# ML estimates for possibly hypothetical materials (not simulated directly)

Crystal  Functional  Remark  Result
NaSbO3/SrSnO3 heterojunction, coherently strained to (001)-oriented LaScO3  an ML model of a dielectric-dependent hybrid + spin-orbit coupling  this method failed a lab check  valence band discontinuity ΔE_v (positive if higher in NaSbO3) 0.15 eV
β-AlGaO3/β-(Al0.375Ga0.625)2O3 heterojunction, coherently strained to (−201)-oriented β-Al0.25In0.25Ga1.5O3  an ML model of a dielectric-dependent hybrid + spin-orbit coupling  this method failed a lab check  valence band discontinuity ΔE_v (positive if higher in β-AlGaO3) -0.07 eV
β-Al0.5In0.25Ga1.25O3/β-AlGaO3 on β-Al0.25Ga1.75O3(010)  an ML model of a dielectric-dependent hybrid + spin-orbit coupling  this method failed a lab check  valence band discontinuity ΔE_v (positive if higher in β-Al0.5In0.25Ga1.25O3) 0.12 eV
AgTaO3/Ba0.5Ca0.5TiO3 heterojunction, coherently strained to (001)-oriented LaIn0.25Y0.75O3  an ML model of a dielectric-dependent hybrid + spin-orbit coupling  this method failed a lab check  valence band discontinuity ΔE_v (positive if higher in AgTaO3) 0.20 eV